Rough figures, taken from calculations and perturbed at random.

The approximate DFT-HSE06 result for the binding energy Eb (positive if bound) for neutral pair from neutral constituents of the V_O–H_i complex in beta-gallium oxide (remark: the atom fills the vacancy) is about 0.49 eV.
For the P_C–C_i complex in diamond (carbon) (remark: P_C–C_i(0) is lower with its parts further apart), the approximate DFT-HSE06 binding energy Eb (positive if bound) for neutral pair from neutral constituents is 3.1 eV.
As for the Al_Ga–Ti_Ga complex in beta-gallium oxide, the binding energy Eb (positive if bound) for neutral pair from neutral constituents with approximate DFT-HSE06 comes out at -0.1 eV.
If you need the barrier height for holes going from the first layer to the second layer for the interface of CdTe with HgxCd1−xTe (x = 0.125) on a (001) CdTe substrate, approximate HSE06 with spin–orbit coupling gives -0.04 eV.
Estimated (+/0) defect level above the top of the valence band for a vacancy of Hf next to interstitial H in HfZrO4 (Pc, an ordered alloy) (remark: the host may rearrange around v_Hf–H_i(+1); the host may rearrange around v_Hf–H_i(0)) (approximate DFT-HSE06): 1.37 eV.
In the approximate DFT-HSE06 description of diffusion of interstitial La in diamond-cubic carbon (q = +3) (remark: In r2SCAN, with 2 unpaired electrons, a form that isn't compact lies up to 1.6 eV below the one that the barrier counts from), the migration energy (Em) for three-dimensional transport is 3.3 eV.
This section concerns Bi in place of Ge or Si at the interface of Ge on Si0.25Ge0.75(001) (0.79×10¹⁴ per cm²) (remark: the alloy is an ordered stand-in), whose energy of segregation from the germanium interior to the interface in approximate DFT-r2SCAN is about -0.08 eV.
Result for a Zr3Au/Ge(110) Schottky contact (remark: this method failed its lab check), approximate r²SCAN with HSE06 band edges level, ΦBp: 0.6 eV.
[approximate DFT-HSE06] The metastable (−/2−) defect level below the bottom of the conduction band for B on Ge's site next to interstitial F in zinc-blende SiGe (F-43m, an ordered alloy) (remark: B_Ge–F_i can rearrange into a lower defect) is about 0.5 eV.
Note on monolayer HfSe2 on Ru(0001): energy per unit area to separate the interface into unrelaxed slabs with approximate r²SCAN+rVV10 is 1.2 J m⁻².
Approximate r²SCAN+rVV10 with HSE06 band edges | the In2Se3-oct/HfNCl vdW heterojunction | barrier height for electrons going from the bottom layer to the top layer | about -1.65 eV
With the approximate r²SCAN+rVV10 with HSE06 band edges functional, the barrier height for electrons going from the substrate to the film for F-43m CdSe(110) on P63mc BeO(11-20) works out to about -5.91 eV.
Question: For the Sb dopant occupying Si site 1 in plane 1 of an amorphous Ti0.50Si0.50 contact to Si (3 Ti and 3 Si nearest neighbors, sample 11), what is the n-SBH change in approximate HSE06 with spin–orbit coupling? Answer: 0.0 eV.
Q: What is the approximate r²SCAN (Ansatz, on a learned potential's structure, coarse mesh) segregation energy normalized by the number of defects for a Σ5(210) grain boundary in Mo with O at interstitial site 1, S at interstitial site 2 and a vacancy at the loose site (2-fold supercell)? A: about -2.01 eV.
With exchange and correlation described by approximate DFT-r2SCAN, the energy of segregation from the germanium interior to the interface for the GaAs/Ge(110) heterojunction with Sb replacing an interfacial Ge atom (at a coverage of 1.46 × 10¹⁴ atoms cm⁻²) is 0.03 eV.
The binding energy Eb (positive if bound) for neutral pair from neutral constituents obtained with approximate DFT-HSE06 for the Mg_In–Zr_In complex in bixbyite indium oxide is 2.8 eV.
For V_Rh-mediated Si_Rh diffusion in fcc rhodium, the energy of the highest saddle point for an impurity jump expected from approximate DFT-r2SCAN is 0.4 eV.
For Re in Ag at 500 K, approximate DFT-r2SCAN gives the Gibbs energy of GB segregation as 0.2 eV.
